ML-HSE06 predicts that the (100) surface plane of CdBeS2 (cadmium beryllium sulfide) in Imm2, orthorhombic (from the bulk band edges) has an ionization energy of 6.55 eV.
ML-r²SCAN+D3 predicts that amorphous gallium-arsenic-sulfur (17 at.% Ga, 31 at.% As and 52 at.% S) (remark: a learned potential made the glass) has an estimated gap without tail states of 1.76 eV.